NbO(AsO4) (P4/n), at 300 K
functional: ML-r2SCAN meta-GGA
κ-weighted median phonon relaxation time: 9.8 ps

F6 In1 K1 Na1 (C2, No. 5), temperature: 300 K
functional: ML-r2SCAN meta-GGA
κ-weighted median phonon relaxation time: 3.75 ps

Li5Ga5Te6Se4 (F-43m), at 300 K
functional: ML-r²SCAN+rVV10
κ-weighted median phonon relaxation time: 40.9 ps

O8 Rh1 Sb1 Sr4 (Cmmm, No. 65), temperature: 300 K
functional: ML-r2SCAN meta-GGA
κ-weighted median phonon relaxation time: 2.47 ps

Sm3CuSiS7 (P63), at 300 K
functional: ML-r2SCAN meta-GGA
κ-weighted median phonon relaxation time: 17.0 ps

Ce2Te3 (Pnma), at 300 K
functional: ML-r2SCAN meta-GGA
κ-weighted median phonon relaxation time: 8.0 ps

Al1 Ca3 Li2 O10 V1 (P21/c, No. 14), temperature: 300 K
functional: ML-r2SCAN meta-GGA
κ-weighted median phonon relaxation time: 4.2 ps

Cr1 O6 Sr2 Ta1 (P21/m, No. 11), temperature: 300 K
functional: ML-r²SCAN+U
κ-weighted median phonon relaxation time: 5.6 ps

Br6 Ca1 Rb4 (R-3c, No. 167), temperature: 300 K
functional: ML-r²SCAN+rVV10
κ-weighted median phonon relaxation time: 4.8 ps

Cd2 Ni3 O8 (C2/m, No. 12), temperature: 300 K
functional: ML-r²SCAN+U
κ-weighted median phonon relaxation time: 23.0 ps

Ga1 In3 S6 (I41/amd, No. 141), temperature: 300 K
functional: ML-r2SCAN meta-GGA
κ-weighted median phonon relaxation time: 28.3 ps

La1 N9 Sc2 U3 (P3m1, No. 156), temperature: 300 K
functional: ML-r2SCAN meta-GGA
κ-weighted median phonon relaxation time: 12.9 ps

Ga1 Li3 O8 Sr1 Ti2 (Cm, No. 8), temperature: 300 K
functional: ML-r2SCAN meta-GGA
κ-weighted median phonon relaxation time: 3.77 ps

As1 Mg3 P2 Y1 (P63mc, No. 186), temperature: 300 K
functional: ML-r²SCAN+rVV10
κ-weighted median phonon relaxation time: 10.0 ps

Au1 Ca1 Cl1 Cu1 O3 (P21/m, No. 11), temperature: 300 K
functional: ML-r2SCAN meta-GGA
κ-weighted median phonon relaxation time: 7.8 ps

Ir1 O6 Pb1 Te1 (P-31c, No. 163), temperature: 300 K
functional: ML-r2SCAN meta-GGA
κ-weighted median phonon relaxation time: 9.5 ps

Cr1 O6 P2 (C2/c, No. 15), temperature: 300 K
functional: ML-r2SCAN meta-GGA
κ-weighted median phonon relaxation time: 3.82 ps

Ba6PtRu2O12Cl2 (P-3m1), at 300 K
functional: ML-r2SCAN meta-GGA
κ-weighted median phonon relaxation time: 3.82 ps

Ca2 Co1 Nb1 O6 (P21/c, No. 14), temperature: 300 K
functional: ML-r2SCAN meta-GGA
κ-weighted median phonon relaxation time: 8.2 ps

gallium niobate (Pnc2, No. 30), temperature: 300 K
functional: ML-r2SCAN meta-GGA
κ-weighted median phonon relaxation time: 4.7 ps

Er3 Fe1 O8 Zn2 (R-3m, No. 166), temperature: 300 K
functional: ML-r²SCAN+U
κ-weighted median phonon relaxation time: 34.8 ps

Ge1 O3 Sr2 (Pbca, No. 61), temperature: 300 K
functional: ML-r2SCAN meta-GGA
κ-weighted median phonon relaxation time: 10.4 ps

Bi1 S3 Sc1 (R3c, No. 161), temperature: 300 K
functional: ML-r2SCAN meta-GGA
κ-weighted median phonon relaxation time: 19.2 ps

C1 N2 O2 Rh2 (I-43m, No. 217), temperature: 300 K
functional: ML-r2SCAN meta-GGA
κ-weighted median phonon relaxation time: 9.4 ps